Estimated by a model fitted to DFT

formula	functional	remark	work of separation [J m-2]
hexagonal PtSn(10-10)/cubic SrMnO$_3$(100)	ML-predicted r2SCAN+rVV10	this method failed a lab check: work of separation	1.79
hexagonal ScB$_2$(10-11)/cubic NbRh$_3$(110)	ML-predicted r2SCAN+rVV10	-	4.15
W(110) (Im-3m)/cubic Al(100)	ML-predicted r2SCAN+rVV10	-	4.36
cubic Ag(110)/cubic ZnS(110)	ML-predicted r2SCAN+rVV10	this method failed a lab check: work of separation	0.82
trigonal Ag$_2$BaS$_2$(0001)/cubic SrO(100)	ML-predicted r2SCAN+rVV10	-	0.91
monoclinic Cu$_2$SiSe$_3$(010)/cubic La$_2$Hf$_2$O$_7$(110)	ML-predicted r2SCAN+rVV10	-	0.97
tetragonal Ni$_3$P(110)/cubic Xe(100)	ML-predicted r2SCAN+rVV10	this method failed a lab check: work of separation	0.25
P63/mmc Nb2AlC(0001) on P63/mmc WS2(0001)	ML-predicted r2SCAN+rVV10	this method failed a lab check: work of separation	2.1
cubic LuPd(100)/orthorhombic Sr$_3$GeO(100)	ML-predicted r2SCAN+rVV10	this method failed a lab check: work of separation	1.39
Pmmn Cu3Al(001) on P-31m CaSb2O6(10-12)	ML-predicted r2SCAN+rVV10	this method failed a lab check: work of separation	2.1
tetragonal In(110)/orthorhombic BaTiO$_3$(010)	ML-predicted r2SCAN+rVV10	this method failed a lab check: work of separation	0.64
Pm-3m PrMg(100) on Pnnm InS(010)	ML-predicted r2SCAN+rVV10	this method failed a lab check: work of separation	2.89